Learned estimates of DFT results for possibly hypothetical materials (not first-principles results)

At the ML-r²SCAN+rVV10 with HSE06 band edges level, the rhombohedral LiNbO3(11-20)/tetragonal Ba2TiSi2O8(110) heterojunction shows a band offset VBM(film) − VBM(substrate) of -0.06 eV.

At the ML-r2SCAN level, Ga2Ba3O5H2 (001) in I4/mmm, No. 139 shows an ionization energy of 3.14 eV.

According to ML-r2SCAN, FeGeS2 in Pm has a clamped-ion dielectric permittivity ε(∞) of 14.7.

At the ML-r2SCAN level, thulium orthoniobate in P2/c, No. 13 shows a compression modulus of 167 GPa.

According to ML-r²SCAN+U, RuNiLaSrO6 in Pc, No. 7 has a compression modulus of 164 GPa.

According to ML-r2SCAN, Zr–W–Cu metallic glass (59 at.% Zr, 36 at.% W and 5 at.% Cu) (remark: a learned potential made the glass; the modulus is about 15% above a fully relaxed glass's) has a Young's modulus E of 89 GPa.

According to ML-r2SCAN, LiWZn6 intermetallic in P-6m2, No. 187 has a modulus of rigidity of 47.4 GPa.

According to ML-r²SCAN+rVV10, a-LaSiBOx (La:Si:B = 55:26:19) (remark: a learned potential made the glass) has a mass density (ρ) of 4.94 g/cc.